| compound | theory | remark | estimated optical band gap E$_{g}$ from the Tauc plot [eV] |
|---|---|---|---|
| a-Ge-Se-Sb-S (35 at.% Se, 12 at.% Sb and 9 at.% S, balance Ge) | ML-r2SCAN with HSE06's shift | a learned potential made the glass; this method failed a lab check | 0.67 |
| a-S-Ga-Ge-Sb (23 at.% Ga, 15 at.% Ge and 14 at.% Sb, balance S) | ML-r2SCAN with HSE06's shift | a learned potential made the glass; this method failed a lab check | 1.03 |
| amorphous lanthanum magnesium aluminum tantalum oxide (La$_{0.52}$Mg$_{0.28}$Al$_{0.13}$Ta$_{0.07}$O$_{1.43}$) | ML-r2SCAN with HSE06's shift | a learned potential made the glass; this method failed a lab check | 5.18 |
| amorphous hafnium aluminum lanthanum oxide (Hf$_{0.63}$Al$_{0.31}$La$_{0.06}$O$_{1.815}$) | ML-r2SCAN with HSE06's shift | a learned potential made the glass; this method failed a lab check | 5.66 |
| amorphous La44Hf21Si18Co17 oxide | ML-r2SCAN with HSE06's shift | a learned potential made the glass; this method failed a lab check | 4.63 |
| amorphous zirconium hafnium magnesium oxide (Zr$_{0.5}$Hf$_{0.29}$Mg$_{0.21}$O$_{1.79}$) | ML-r2SCAN with HSE06's shift | a learned potential made the glass; this method failed a lab check | 5.28 |
| amorphous As33Te20S36Se11 | ML-r2SCAN with HSE06's shift | a learned potential made the glass; this method failed a lab check | 1.24 |
| amorphous hafnium niobium zirconium oxide (Hf$_{0.48}$Nb$_{0.29}$Zr$_{0.23}$O$_{2.145}$) | ML-r2SCAN with HSE06's shift | a learned potential made the glass; this method failed a lab check | 4.39 |
| a-Ge-Te-Sb (33 at.% Te and 22 at.% Sb, balance Ge) | ML-r2SCAN with HSE06's shift | a learned potential made the glass; this method failed a lab check | 0.31 |
| amorphous Sb25Ge16Te29Se30 | ML-r2SCAN with HSE06's shift | a learned potential made the glass; this method failed a lab check | 0.88 |
| amorphous silicon titanium aluminum oxide (Si$_{0.62}$Ti$_{0.21}$Al$_{0.17}$O$_{1.915}$) | ML-r2SCAN with HSE06's shift | a learned potential made the glass; this method failed a lab check | 4.64 |
| a-Ta-Ga-Se (16 at.% Ga and 6 at.% Se, balance Ta) | ML-r2SCAN with HSE06's shift | a learned potential made the glass; this method failed a lab check | 2.76 |
| a-Te-Se-In-Ga (28 at.% Se, 11 at.% In and 9 at.% Ga, balance Te) | ML-r2SCAN with HSE06's shift | a learned potential made the glass; this method failed a lab check | 0.74 |
| amorphous P14Se69Te17 | ML-r2SCAN with HSE06's shift | a learned potential made the glass; this method failed a lab check | 1.11 |
| a-(Ta$_{0.75}$P$_{0.25}$)$_{2}$O$_{5}$ | ML-r2SCAN with HSE06's shift | a learned potential made the glass; this method failed a lab check | 4.72 |
| amorphous titanium gallium oxide (Ti$_{0.53}$Ga$_{0.47}$O$_{1.765}$) | ML-r2SCAN with HSE06's shift | a learned potential made the glass; this method failed a lab check | 4.21 |
| a-Al$_{15.6}$Hf$_{15.6}$La$_{8.8}$O$_{43.7}$N$_{16.2}$ | ML-r2SCAN with HSE06's shift | a learned potential made the glass; this method failed a lab check | 4.00 |
| amorphous zirconium bismuth germanium tellurium oxide (Zr$_{0.5}$Bi$_{0.26}$Ge$_{0.18}$Te$_{0.06}$O$_{1.87}$) | ML-r2SCAN with HSE06's shift | a learned potential made the glass; this method failed a lab check | 4.08 |
| amorphous Zr87Mg7Si6 oxynitride with 17% N | ML-r2SCAN with HSE06's shift | a learned potential made the glass; this method failed a lab check | 3.82 |
| amorphous niobium strontium hafnium silicon oxide (Nb$_{0.52}$Sr$_{0.25}$Hf$_{0.2}$Si$_{0.03}$O$_{2.01}$) | ML-r2SCAN with HSE06's shift | a learned potential made the glass; this method failed a lab check | 4.50 |
| amorphous silicon tin aluminum oxide (Si$_{0.48}$Sn$_{0.33}$Al$_{0.19}$O$_{1.905}$) | ML-r2SCAN with HSE06's shift | a learned potential made the glass; this method failed a lab check | 3.95 |
| amorphous Fe93Zr7 oxide | ML-r2SCAN with HSE06's shift | a learned potential made the glass; this method failed a lab check | 3.85 |
| amorphous Si55Al45 oxynitride with 54% N | ML-r2SCAN with HSE06's shift | a learned potential made the glass; this method failed a lab check | 4.98 |
| a-Sc$_{31.4}$Mg$_{14.8}$O$_{37.7}$N$_{16.1}$ | ML-r2SCAN with HSE06's shift | a learned potential made the glass; this method failed a lab check | 3.65 |